Output of a DFT surrogate

InGaAs (43.75% In)–InGaAs (6.25% In) heterointerface, (001) orientation, at the in-plane lattice constant of InP; ML-HSE06 with spin–orbit coupling (remark: this method failed a lab check); barrier height for electrons going from the first layer to the second layer 0.14 eV